# Learned estimates of DFT results for real and hypothetical materials

When amorphous Se$_{74}$Si$_{26}$ is calculated with ML-HSE06 (remark: a learned potential made the glass), the predicted electronic gap not counting tail states is 2.79 eV.
When interstitial Fe in Cs2BiSb (P212121) (in the growth that favours it most) is calculated with ML-r²SCAN+rVV10 with HSE06 band edges (remark: further charges may be stable), the formation energy with the Fermi level at midgap is 2.11 eV.